Estimated by a model fitted to DFT

According to surrogate r2SCAN+rVV10, YNi₂ (111) (Fd3̄m) on a LaGa₂ (0001) (P6/mmm) substrate has a work of separation of 2.9 J/m². According to surrogate r2SCAN+rVV10, LaTe (100) (Fm3̄m) on a VTc (100) (Pm3̄m) substrate has a work of separation of 2.4 J/m². At the surrogate r2SCAN+rVV10 level, Co (100) (Fm3̄m) on a CaBr₂ (010) (Pnnm) substrate (remark: this method failed a lab check: work of separation) shows a work of separation of 0.6 J/m². According to surrogate r2SCAN+rVV10, Ni₂B (101) (I4/mcm) on a Be (101̄0) (P6₃/mmc) substrate has a work of separation of 4.3 J/m².